Machine-learning estimates, not calculations

ML-DFT-HSE06 gives a complex of a Mg dopant on an Al site and an As dopant on a N site (Mg_Al–As_N) in w-aluminum nitride (remark: shallow levels aren't counted) a transition level above valence band (0/-1) of 2.27 eV.
ML-predicted DFT-HSE06 gives interstitial Cr next to interstitial Cu in diamond-cubic Ge (space group Fd-3m) (remark: shallow levels aren't counted) a transition level above valence band (+2/+1) of 0.31 eV.